Surrogate-model predictions

crystal	space group	case	theory	remark	result
monoclinic ZrO2	P21/c	Si on O's site next to Si on Zr's site	estimated HSE06	-	complex binding energy with E_F at mid-gap 3.01 eV
α-Al2O3	-	interstitial Si atom in the +2 charge state	ML-predicted HSE06	-	migration barrier 2.68 eV
α-quartz SiO2	-	Ba_Si-O_i complex	ML-predicted HSE06	-	pair binding energy (Ba_Si(+1) + O_i(+1) → Ba_Si–O_i(+2)) 2.6 eV
Hf0.5Zr0.5O2 in hafnia's polar orthorhombic form, with Hf and Zr in alternate (001) planes	-	Sb on Hf's site next to interstitial O	ML-predicted HSE06	-	complex binding energy with E_F at the host's own trapped hole's level -0.85 eV
ZnO	-	vacancy-assisted La on Zn sites (with V_Zn) with charge -1, wurtzite	ML-predicted r2SCAN	-	energy barrier for diffusion (excluding formation) 1.58 eV
polar orthorhombic HfO2	-	substitutional Lu on the Hf sublattice next to an O_i interstitial	ML-HSE06	-	charge-conserving binding energy for Lu_Hf(-1) + O_i(-2) → Lu_Hf–O_i(-3) 0.07 eV
beta-Ga2O3	C2/m	nearest-neighbour configuration of a single Li interstitial and Si occupying one Ga site	estimated HSE06	-	pair binding energy at total charge +2 -0.36 eV
rutile TiO2	-	Ga_Ti-Mn_Ti pair	ML-predicted HSE06	-	binding energy in the neutral charge state 0.66 eV
rock-salt MgO	-	I on the O site beside As replacing an O atom	ML-HSE06	shallow levels aren't counted	+2/+1 transition level relative to the CBM (downward) 4.43 eV
sinoite (Si2N2O)	-	O_N-Re_Si pair	estimated HSE06	-	binding energy in the neutral charge state 2.31 eV
YF3	Pnma	Ta migration by the interstitial mechanism, orthorhombic, charge +5	ML-estimated HSE06	-	migration energy 2.62 eV
bixbyite In2O3	-	O_i defect next to S on the O sublattice	ML-HSE06	shallow levels aren't counted	transition level above valence band (+2/0) 2.06 eV
GaAs	-	interstitial vanadium diffusion, q = 0	ML-DFT-HSE06	-	migration barrier 1.14 eV
hexagonal BN	-	F occupying one N site and an interstitial K atom on neighbouring sites	ML-predicted HSE06	shallow levels aren't counted	transition level above valence band (+2/+1) 1.61 eV
diamond cubic Si	Fd-3m	complex of interstitial F and a Mn atom at an interstitial site	ML-predicted HSE06	shallow levels aren't counted	+2/+1 level relative to the VBM 0.09 eV
β-Si3N4	-	N_Si substitutional defect next to Sc on the Si sublattice	ML-HSE06	shallow levels aren't counted	location of ε(-1/-2) above the valence band edge 3.02 eV